Machine-learning estimates, not calculations

crystal, method, remark, result
rhombohedral Ba₃W₂O₉(01-12) covered by tetragonal Hf₃Si₂(110), estimated r2SCAN+rVV10, this method failed a lab check: work of separation, work of interfacial separation 2 J m-2
CsCl-type YbPd(110) covered by face-centered cubic Pd(111), estimated r2SCAN+rVV10, -, work of interfacial separation 3.4 J m-2
cubic SrMg(100) covered by orthorhombic CrB(111), estimated r2SCAN+rVV10, -, work of interfacial separation 2.3 J m-2
Pm-3m Ti3AlC(111) on P-6m2 NbN(10-10), estimated r2SCAN+rVV10, -, work of interfacial separation 4 J m-2
Fm-3m Pt(111) on I-42d CuInSe2(110), estimated r2SCAN+rVV10, this method failed a lab check: work of separation, work of interfacial separation 1.7 J m-2
wurtz-stannite AgCd₂GaS₄(010) covered by orthorhombic Cs₂S₃(110), estimated r2SCAN+rVV10, -, work of interfacial separation 0.5 J m-2
Mg(0001)/MnP-structured NiSi(011) interface, estimated r2SCAN+rVV10, "this method has passed no lab check, and failed one on pairs that react", work of separation (WoS) 2.2 J m-2
ilmenite-type CaSnO₃(0001) covered by trigonal Tm₂O₂S(0001), estimated r2SCAN+rVV10, -, work of interfacial separation 0.7 J m-2
face-centered cubic Al(111) covered by hexagonal YGa₂(11-20), estimated r2SCAN+rVV10, -, work of interfacial separation 2 J m-2
Fm-3m ScS(100) on P4/nmm Ba2OTe(001), estimated r2SCAN+rVV10, this method failed a lab check: work of separation, work of interfacial separation 0.4 J m-2
tetragonal Sn(100) covered by cubic TaIr₃(110), estimated r2SCAN+rVV10, -, work of interfacial separation 3.7 J m-2
orthorhombic LaBO₃(011) covered by orthorhombic CaAg(010), estimated r2SCAN+rVV10, this method failed a lab check: work of separation, work of interfacial separation 1.3 J m-2